Estimates for ideal, clean interfaces

We ran surrogate r²SCAN+rVV10 on Pnma molybdenum digermanide (100) grown on Fm-3m lanthanum monosulfide (100) and found that its work of separation is 1.9 J/m².